According to ML-HSE06 + SOC, Hg0.4375Cd0.5625Se/In0.3125Ga0.6875As0.3125Sb0.6875 on InP(001) (remark: this method failed a lab check) has a valence band step from In₀.₃₁₂₅Ga₀.₆₈₇₅As₀.₃₁₂₅Sb₀.₆₈₇₅ to Hg₀.₄₃₇₅Cd₀.₅₆₂₅Se of -1.01 eV.
According to ML-HSE06 + SOC, the interface of In₀.₄₃₇₅Ga₀.₅₆₂₅As₀.₁₈₇₅P₀.₈₁₂₅ with InAs₀.₀₆₂₅P₀.₉₃₇₅, (001) orientation, at the in-plane lattice constant of GaP (remark: this method failed a lab check) has a valence band step from InAs₀.₀₆₂₅P₀.₉₃₇₅ to In₀.₄₃₇₅Ga₀.₅₆₂₅As₀.₁₈₇₅P₀.₈₁₂₅ of -0.11 eV.
At the ML-HSE06 + SOC level, Al0.125Ga0.875As0.625P0.375/In0.625Ga0.375P on InP(001) (remark: this method failed a lab check) shows a valence band step from In₀.₆₂₅Ga₀.₃₇₅P to Al₀.₁₂₅Ga₀.₈₇₅As₀.₆₂₅P₀.₃₇₅ of 0.34 eV.
At the ML-HSE06 + SOC level, Zn0.625Mg0.375S0.5625Se0.4375/Al0.375Ga0.625As on GaAs(110) (remark: this method failed a lab check) shows a valence band step from Al₀.₃₇₅Ga₀.₆₂₅As to Zn₀.₆₂₅Mg₀.₃₇₅S₀.₅₆₂₅Se₀.₄₃₇₅ of -1.46 eV.
At the ML-HSE06 + SOC level, the interface of GaAs₀.₇₅P₀.₀₆₂₅Sb₀.₁₈₇₅ with In₀.₂₅Al₀.₇₅As, (001) orientation, at the in-plane lattice constant of In₀.₂₅Ga₀.₇₅As (remark: this method failed a lab check) shows a valence band step from In₀.₂₅Al₀.₇₅As to GaAs₀.₇₅P₀.₀₆₂₅Sb₀.₁₈₇₅ of 0.60 eV.
According to ML-HSE06 + SOC, the interface of AlAs with GaP, (001) orientation, at the in-plane lattice constant of GaAs (remark: this method failed a lab check) has a valence band step from GaP to AlAs of -0.29 eV.
At the ML-HSE06 + SOC level, the interface of In₀.₅₆₂₅Al₀.₃₁₂₅Ga₀.₁₂₅As with In₀.₆₂₅Al₀.₃₇₅As₀.₆₈₇₅P₀.₃₁₂₅, (001) orientation, at the in-plane lattice constant of InP (remark: this method failed a lab check) shows a valence band step from In₀.₆₂₅Al₀.₃₇₅As₀.₆₈₇₅P₀.₃₁₂₅ to In₀.₅₆₂₅Al₀.₃₁₂₅Ga₀.₁₂₅As of 0.14 eV.
At the ML-HSE06 + SOC level, Al0.625Ga0.375As0.875Sb0.125/Al0.5625Ga0.4375As0.9375Sb0.0625 on AlAs0.875Sb0.125(001) (remark: this method failed a lab check) shows a valence band step from Al₀.₅₆₂₅Ga₀.₄₃₇₅As₀.₉₃₇₅Sb₀.₀₆₂₅ to Al₀.₆₂₅Ga₀.₃₇₅As₀.₈₇₅Sb₀.₁₂₅ of 0.04 eV.
According to ML-HSE06 + SOC, the interface of ZnS₀.₅Te₀.₅ with In₀.₈₇₅Al₀.₁₂₅As, (110) orientation, at the in-plane lattice constant of GaAs (remark: this method failed a lab check) has a valence band step from In₀.₈₇₅Al₀.₁₂₅As to ZnS₀.₅Te₀.₅ of -0.74 eV.
According to ML-HSE06 + SOC, the interface of In₀.₃₇₅Al₀.₁₂₅Ga₀.₅As₀.₉₃₇₅P₀.₀₆₂₅ with In₀.₂₅Al₀.₇₅As₀.₅Sb₀.₅, (001) orientation, at the in-plane lattice constant of In₀.₉₃₇₅Ga₀.₀₆₂₅P (remark: this method failed a lab check) has a valence band step from In₀.₂₅Al₀.₇₅As₀.₅Sb₀.₅ to In₀.₃₇₅Al₀.₁₂₅Ga₀.₅As₀.₉₃₇₅P₀.₀₆₂₅ of -0.26 eV.
At the ML-HSE06 + SOC level, the interface of In₀.₈₇₅Ga₀.₁₂₅As₀.₄₃₇₅Sb₀.₅₆₂₅ with Al₀.₂₅Ga₀.₇₅Sb, (001) orientation, at the in-plane lattice constant of InAs (remark: this method failed a lab check) shows a valence band step from Al₀.₂₅Ga₀.₇₅Sb to In₀.₈₇₅Ga₀.₁₂₅As₀.₄₃₇₅Sb₀.₅₆₂₅ of 0.03 eV.
At the ML-HSE06 + SOC level, the interface of GaSb with In₀.₆₈₇₅Ga₀.₃₁₂₅As, (001) orientation, at the in-plane lattice constant of InAs (remark: this method failed a lab check) shows a valence band step from In₀.₆₈₇₅Ga₀.₃₁₂₅As to GaSb of 0.49 eV.
According to ML-HSE06 + SOC, GaSb/ZnS0.5625Te0.4375 on AlAs0.875Sb0.125(001) (remark: this method failed a lab check) has a valence band step from ZnS₀.₅₆₂₅Te₀.₄₃₇₅ to GaSb of 1.55 eV.
According to ML-HSE06 + SOC, the interface of In₀.₁₈₇₅Al₀.₈₁₂₅As with AlAs, (110) orientation, at the in-plane lattice constant of GaAs (remark: this method failed a lab check) has a valence band step from AlAs to In₀.₁₈₇₅Al₀.₈₁₂₅As of 0.21 eV.
At the ML-HSE06 + SOC level, the interface of In₀.₃₇₅Ga₀.₆₂₅As with In₀.₈₇₅Ga₀.₁₂₅As₀.₆₂₅P₀.₃₇₅, (001) orientation, at the in-plane lattice constant of InP (remark: this method failed a lab check) shows a valence band step from In₀.₈₇₅Ga₀.₁₂₅As₀.₆₂₅P₀.₃₇₅ to In₀.₃₇₅Ga₀.₆₂₅As of 0.13 eV.
At the ML-HSE06 + SOC level, Al0.125Ga0.875As0.5625P0.4375/AlP on GaAs(110) (remark: this method failed a lab check) shows a valence band step from AlP to Al₀.₁₂₅Ga₀.₈₇₅As₀.₅₆₂₅P₀.₄₃₇₅ of 0.72 eV.
According to ML-HSE06 + SOC, the interface of Ge with Si₀.₈₄₃₇₅Ge₀.₁₅₆₂₅, (001) orientation, at the in-plane lattice constant of Si₀.₃₄₃₇₅Ge₀.₆₅₆₂₅ (remark: this method failed a lab check) has a valence band step from Si₀.₈₄₃₇₅Ge₀.₁₅₆₂₅ to Ge of 0.63 eV.
According to ML-HSE06 + SOC, MgTe/InSb on CdTe(001) (remark: this method failed a lab check) has a valence band step from InSb to MgTe of -1.43 eV.
According to ML-HSE06 + SOC, GaAs0.25Sb0.75/Al0.75Ga0.25As0.3125Sb0.6875 on InAs0.625Sb0.375(001) (remark: this method failed a lab check) has a valence band step from Al₀.₇₅Ga₀.₂₅As₀.₃₁₂₅Sb₀.₆₈₇₅ to GaAs₀.₂₅Sb₀.₇₅ of 0.36 eV.
At the ML-HSE06 + SOC level, the interface of Al₀.₈₁₂₅Ga₀.₁₈₇₅As₀.₆₂₅Sb₀.₃₇₅ with Hg₀.₃₇₅Zn₀.₆₂₅Se, (001) orientation, at the in-plane lattice constant of InP (remark: this method failed a lab check) shows a valence band step from Hg₀.₃₇₅Zn₀.₆₂₅Se to Al₀.₈₁₂₅Ga₀.₁₈₇₅As₀.₆₂₅Sb₀.₃₇₅ of 0.59 eV.
According to ML-HSE06 + SOC, the interface of ZnSe with Si₀.₀₆₂₅Ge₀.₉₃₇₅, (110) orientation, at the in-plane lattice constant of GaAs (remark: this method failed a lab check) has a valence band step from Si₀.₀₆₂₅Ge₀.₉₃₇₅ to ZnSe of -1.55 eV.
At the ML-HSE06 + SOC level, the interface of In₀.₁₈₇₅Al₀.₁₂₅Ga₀.₆₈₇₅As with In₀.₁₈₇₅Al₀.₅₆₂₅Ga₀.₂₅As, (001) orientation, at the in-plane lattice constant of GaAs (remark: this method failed a lab check) shows a valence band step from In₀.₁₈₇₅Al₀.₅₆₂₅Ga₀.₂₅As to In₀.₁₈₇₅Al₀.₁₂₅Ga₀.₆₈₇₅As of 0.25 eV.
At the ML-HSE06 + SOC level, In0.25Ga0.75Sb/Al0.5625Ga0.4375Sb on InAs(001) (remark: this method failed a lab check) shows a valence band step from Al₀.₅₆₂₅Ga₀.₄₃₇₅Sb to In₀.₂₅Ga₀.₇₅Sb of 0.34 eV.
According to ML-HSE06 + SOC, the interface of In₀.₅₆₂₅Al₀.₄₃₇₅P with Si₀.₆₅₆₂₅Ge₀.₃₄₃₇₅, (001) orientation, at the in-plane lattice constant of Si₀.₁₈₇₅Ge₀.₈₁₂₅ (remark: this method failed a lab check) has a valence band step from Si₀.₆₅₆₂₅Ge₀.₃₄₃₇₅ to In₀.₅₆₂₅Al₀.₄₃₇₅P of -0.71 eV.
According to ML-HSE06 + SOC, the interface of Zn₀.₁₂₅Mg₀.₈₇₅S₀.₆₈₇₅Te₀.₃₁₂₅ with ZnS₀.₂₅Te₀.₇₅, (001) orientation, at the in-plane lattice constant of InP (remark: this method failed a lab check) has a valence band step from ZnS₀.₂₅Te₀.₇₅ to Zn₀.₁₂₅Mg₀.₈₇₅S₀.₆₈₇₅Te₀.₃₁₂₅ of -0.85 eV.
According to ML-HSE06 + SOC, InAs0.4375P0.5625/In0.0625Al0.1875Ga0.75As0.8125Sb0.1875 on In0.8125Ga0.1875P(001) (remark: this method failed a lab check) has a valence band step from In₀.₀₆₂₅Al₀.₁₈₇₅Ga₀.₇₅As₀.₈₁₂₅Sb₀.₁₈₇₅ to InAs₀.₄₃₇₅P₀.₅₆₂₅ of -0.21 eV.
At the ML-HSE06 + SOC level, the interface of Zn₀.₅₆₂₅Cd₀.₄₃₇₅Se with Hg₀.₀₆₂₅Cd₀.₉₃₇₅S₀.₇₅Se₀.₂₅, (001) orientation, at the in-plane lattice constant of InP (remark: this method failed a lab check) shows a valence band step from Hg₀.₀₆₂₅Cd₀.₉₃₇₅S₀.₇₅Se₀.₂₅ to Zn₀.₅₆₂₅Cd₀.₄₃₇₅Se of 0.32 eV.
At the ML-HSE06 + SOC level, the interface of Cd₀.₉₃₇₅Mg₀.₀₆₂₅S with InP, (001) orientation, at the in-plane lattice constant of ZnTe (remark: this method failed a lab check) shows a valence band step from InP to Cd₀.₉₃₇₅Mg₀.₀₆₂₅S of -0.90 eV.
According to ML-HSE06 + SOC, the interface of CdTe with Cd₀.₅₆₂₅Mg₀.₄₃₇₅Te, (110) orientation, at the in-plane lattice constant of MgTe (remark: this method failed a lab check) has a valence band step from Cd₀.₅₆₂₅Mg₀.₄₃₇₅Te to CdTe of 0.34 eV.
At the ML-HSE06 + SOC level, the interface of Mg₀.₃₇₅Zn₀.₆₂₅O with Al₀.₃₇₅Ga₀.₆₂₅N, (0001) orientation, at the in-plane lattice constant of GaN (remark: this method failed a lab check) shows a valence band step from Al₀.₃₇₅Ga₀.₆₂₅N to Mg₀.₃₇₅Zn₀.₆₂₅O of 0.00 eV.
According to ML-HSE06 + SOC, the interface of In₀.₃₇₅Ga₀.₆₂₅As with Zn₀.₁₈₇₅Cd₀.₃₁₂₅Mg₀.₅Se, (001) orientation, at the in-plane lattice constant of InP (remark: this method failed a lab check) has a valence band step from Zn₀.₁₈₇₅Cd₀.₃₁₂₅Mg₀.₅Se to In₀.₃₇₅Ga₀.₆₂₅As of 1.31 eV.
According to ML-HSE06 + SOC, the interface of In₀.₉₃₇₅Ga₀.₀₆₂₅P with Ge, (001) orientation, at the in-plane lattice constant of AlSb (remark: this method failed a lab check) has a valence band step from Ge to In₀.₉₃₇₅Ga₀.₀₆₂₅P of -0.90 eV.